1L MoSSe (S side down) contacted by Al(111) by ML-r2SCAN+rVV10 => unrelaxed work of separation W_sep 0.5 J m⁻²
1L BiOI contacted by Rh(110) by ML-r2SCAN+rVV10 => unrelaxed work of separation W_sep 1.1 J m⁻²
monolayer SnS2 on ZrTe2 by ML-r2SCAN+rVV10 => unrelaxed work of separation W_sep 0.2 J m⁻²
1L SnSe2 contacted by VN(100) by ML-r2SCAN+rVV10 => unrelaxed work of separation W_sep 0.9 J m⁻²
1L phosphorene contacted by Bi(0001) by ML-r2SCAN+rVV10 => unrelaxed work of separation W_sep 0.4 J m⁻²
1L PtTe2 contacted by VN(100) by ML-r2SCAN+rVV10 => unrelaxed work of separation W_sep 0.7 J m⁻²
monolayer BiOCl on Tl(0001) by ML-r2SCAN+rVV10 => unrelaxed work of separation W_sep 0.3 J m⁻²
1L SnS contacted by HfTe2 by ML-r2SCAN+rVV10 => unrelaxed work of separation W_sep 0.3 J m⁻²
1L PbI2 contacted by Pt(110) by ML-r2SCAN+rVV10 => unrelaxed work of separation W_sep 1.4 J m⁻²
monolayer SnS2 on Ag(100) by ML-r2SCAN+rVV10 => unrelaxed work of separation W_sep 0.9 J m⁻²
monolayer BiOBr on Tl(0001) by ML-r2SCAN+rVV10 => unrelaxed work of separation W_sep 0.3 J m⁻²
1L ZrSe2 contacted by Ir(100) by ML-r2SCAN+rVV10 => unrelaxed work of separation W_sep 1.8 J m⁻²
1L MoSe2 contacted by CoSi2(110) by ML-r2SCAN+rVV10 => unrelaxed work of separation W_sep 0.7 J m⁻²
1L SnO contacted by VTe2 by ML-r2SCAN+rVV10 => unrelaxed work of separation W_sep 0.2 J m⁻²
1L PdS2 contacted by HfTe2 by ML-r2SCAN+rVV10 => unrelaxed work of separation W_sep 0.3 J m⁻²
monolayer GeSe on Re(10-10) by ML-r2SCAN+rVV10 => unrelaxed work of separation W_sep 3.9 J m⁻²